Estimates, from a fitted model

ML-estimated energy gap [eV]
Li₀.₀₈Ag₀.₉₂AlSe₂, 2.6
BN₀.₃₈Sb₀.₆₂, 1.0
BaAg₂Te₄Si (I-42m), 1.3
La₁.₈Gd₁.₂SiN₄F, 3.1
RbTiCuSe₃ (Cmcm), 0.47
V₀.₂₄As₂.₇₆H₅O₁₀, 3.4
FeIO₅, 2.2
Sb8I2S11, 1.6
La₀.₅₁Y₀.₄₉H₃, 2.3
SrH₂C₆SO₄, 3.4
Y(SnP)3, 0.51
Y₄Ge₃S₆O₆, 3.4
MoS₀.₅₁Se₁.₄₉, 1.6
Ag₂Sn(SbS₃)₂, 1.6
Sr₂TaZn₃As₉Sn₃, 0.69
Co₀.₈Ni₀.₂Ta₂O₅.₈₅N₀.₁, 3.1
Rb0.8Li0.2ScAs2O7, 5.0
Na₂Mg(SiO₃)₂, 6.7
MgAg₂Si₀.₃Ge₀.₇S₄ (Pmn2₁), 2.8
In₀.₄Ga₁.₆S₃, 3.1
CsSmSnSe₄, 2.0
TmAgS1.7Se0.3, 2.2
Tb0.1Gd0.9Ta3O9, 4.3
Cu₀.₉₅Ti₀.₀₅I, 2.2